# Machine-learning estimates

We ran ML-r2SCAN with HSE06 band edges on TiNi on Ge(001) (remark: this method failed a lab check) and found that its electron barrier is 0.4 eV.